{"compound": "MgSc₄Zn₅", "space_group": "P4/mmm", "method": "ML-r²SCAN", "estimated band gap [eV]": 0.0}
{"compound": "CsInSeSi₃", "space_group": "Cmcm", "method": "ML-r²SCAN", "estimated band gap [eV]": 0.5}
{"compound": "NTi", "space_group": "P-3m1", "method": "ML-r²SCAN", "estimated band gap [eV]": 0.0}
{"compound": "LiMn₂Pd₂", "space_group": "I4/mmm", "method": "ML-r²SCAN", "estimated band gap [eV]": 0.0}